crystal	functional	remark	interfacial work of separation [J/m^2]
MoSe5 homobilayer	ML-r²SCAN+rVV10	this method failed a lab check	0.299
bilayer Ta3SI7	ML-r²SCAN+rVV10	this method failed a lab check	0.262
bilayer Nb2AgSe4	ML-r²SCAN+rVV10	this method failed a lab check	0.413
ZrTiO4 homobilayer	ML-r²SCAN+rVV10	this method failed a lab check	0.411
NbO2I homobilayer	ML-r²SCAN+rVV10	this method failed a lab check	0.267
Ni2TlTe3 homobilayer	ML-r²SCAN+rVV10	this method failed a lab check	0.492
PuCl3 homobilayer	ML-r²SCAN+rVV10	this method failed a lab check	0.271
bilayer HfNBr	ML-r²SCAN+rVV10	this method failed a lab check	0.254
GaSiTe homobilayer	ML-r²SCAN+rVV10	this method failed a lab check	0.255
SbTe2 homobilayer	ML-r²SCAN+rVV10	this method failed a lab check	0.362
NbRhTe4 homobilayer	ML-r²SCAN+rVV10	this method failed a lab check	0.367
Ta2Te homobilayer	ML-r²SCAN+rVV10	this method failed a lab check	0.524
bilayer PtNCl	ML-r²SCAN+rVV10	this method failed a lab check	0.280
Nb2SiTe4 homobilayer	ML-r²SCAN+rVV10	this method failed a lab check	0.327
CoPtTe4 homobilayer	ML-r²SCAN+rVV10	this method failed a lab check	0.720
VPS3 homobilayer	ML-r²SCAN+rVV10	this method failed a lab check	0.264
bilayer IrNiTe4	ML-r²SCAN+rVV10	this method failed a lab check	0.747
bilayer TaPt2S3	ML-r²SCAN+rVV10	this method failed a lab check	0.399
MnCoTe4 homobilayer	ML-r²SCAN+rVV10	this method failed a lab check	0.512
bilayer V2AgTe4	ML-r²SCAN+rVV10	this method failed a lab check	0.425
TaNi2TeSe homobilayer	ML-r²SCAN+rVV10	this method failed a lab check	0.366
TiNbS4 homobilayer	ML-r²SCAN+rVV10	this method failed a lab check	0.349
LaSe3 homobilayer	ML-r²SCAN+rVV10	this method failed a lab check	0.343
Li2TeO3 homobilayer	ML-r²SCAN+rVV10	this method failed a lab check	0.274
SO2 homobilayer	ML-r²SCAN+rVV10	this method failed a lab check	0.193
Ta2SiTe4 homobilayer	ML-r²SCAN+rVV10	this method failed a lab check	0.338
CrTe2Se7 homobilayer	ML-r²SCAN+rVV10	this method failed a lab check	0.327
SbOI homobilayer	ML-r²SCAN+rVV10	this method failed a lab check	0.255
CoNiCl4 homobilayer	ML-r²SCAN+rVV10	this method failed a lab check	0.214
CuTe2Br homobilayer	ML-r²SCAN+rVV10	this method failed a lab check	0.314
two-layer CuBiP2Se6 (bulk space group 148)	ML-r²SCAN+rVV10	this method failed a lab check	0.271
VBr3 homobilayer	ML-r²SCAN+rVV10	this method failed a lab check	0.202